Estimates from a network trained on simulations for real and hypothetical materials (not calculations):

Formula, Symmetry, Method, Remark, Estimated absorption onset energy minus bandgap [eV]
In3GaS4, R3m, ML-r²SCAN shifted to the HSE06 gap, -, 0.14
Pb2(CN2)Cl2, C2/m, ML-r²SCAN shifted to the HSE06 gap + SOC, -, 0.27
C4H6ZnO6, P21/c, ML-r²SCAN+rVV10 shifted to the HSE06 gap, -, 0.12
SOF2, Pca21, ML-r²SCAN+rVV10 shifted to the HSE06 gap, -, 0.07
Mg2SnSe4, P4122, ML-r²SCAN shifted to the HSE06 gap, -, 0.25
Mg12Ni3O16, I4/mmm, ML-r²SCAN+U shifted to the HSE06 gap, -, 0.17
SrEuCu2Se2F2, P4mm, ML-r²SCAN shifted to the HSE06 gap, -, 0.22
MgLa2O4, Fd-3m, ML-r²SCAN shifted to the HSE06 gap, -, 0.51
Gd6BiCl11, C2/m, ML-r²SCAN+rVV10 shifted to the HSE06 gap, -, 0.11
KLu(SnO3)2, C2/c, ML-r²SCAN shifted to the HSE06 gap, -, 0.14
ZnAl2Cl8, Cc, ML-r²SCAN+rVV10 shifted to the HSE06 gap, -, 0.15
Cs4ZnO3, P-1, ML-r²SCAN shifted to the HSE06 gap, -, 0.26
KSmGeSe4, P2_1, ML-r²SCAN+rVV10 shifted to the HSE06 gap, 4f levels left out, 0.23
NaYCrMoO8, P-1, ML-r²SCAN shifted to the HSE06 gap, -, 0.10
CaNiF4, I4/mcm, ML-r²SCAN+U shifted to the HSE06 gap, -, 0.22
MgCrTi(AsO4)3, R3c, ML-r²SCAN+U shifted to the HSE06 gap, -, 0.10
Na3Tl3HgCl8, R-3m, ML-r²SCAN+rVV10 shifted to the HSE06 gap, -, 0.55
Tl2MnNiF6, R3, ML-r²SCAN+U shifted to the HSE06 gap, -, 0.20
CsNF6, R-3m, ML-r²SCAN shifted to the HSE06 gap, -, 0.64
Ca7Pr3Nb7V8O49, P3, ML-r²SCAN shifted to the HSE06 gap, 4f levels left out, 0.08
La2O3, Ia-3, ML-r²SCAN+rVV10 shifted to the HSE06 gap, -, 0.26
CsSc2SbO6, Fm-3m, ML-r²SCAN shifted to the HSE06 gap, -, 0.55
HfZnCu2TeS3, I-4, ML-r²SCAN shifted to the HSE06 gap, -, 0.30
CsFeTe2, C2/c, ML-r²SCAN+rVV10 shifted to the HSE06 gap, -, 0.25
RbTlB2Cl8, R-3, ML-r²SCAN shifted to the HSE06 gap + SOC, -, 0.06
ScAsO3, P21/m, ML-r²SCAN shifted to the HSE06 gap, -, 0.40
FrCaCl3, Pm-3m, ML-r²SCAN+rVV10 shifted to the HSE06 gap, -, 0.11
ordered Cs0.5Rb0.5Fe, Amm2, ML-r²SCAN shifted to the HSE06 gap, -, 0.20
Cu2CoSbO6, I4/mmm, ML-r²SCAN+U shifted to the HSE06 gap, -, 0.11
Rb2AgAs, Cmcm, ML-r²SCAN shifted to the HSE06 gap + SOC, -, 0.35
Na3Zr3NpCd2S12, C2, ML-r²SCAN shifted to the HSE06 gap, -, 0.12
RbLuW2O8, I-4, ML-r²SCAN shifted to the HSE06 gap, -, 0.13